ML-r2SCAN meta-GGA gives a neutral O monovacancy in PbSi9O20 (space group I-4, #82) (oxygen-rich environment) an E_f of 2.28 eV.

ML-r2SCAN meta-GGA predicts that a neutral N monovacancy in La4B2N5 (space group C2/m, #12) (nitrogen-rich environment) has an E_f of 3.20 eV.